Estimated by a model fitted to DFT

Formula; Case; Theory; Migration barrier [eV]
wurtzite ZnO; diffusion of interstitial Sc, triply positive; ML-r2SCAN meta-GGA; 1.24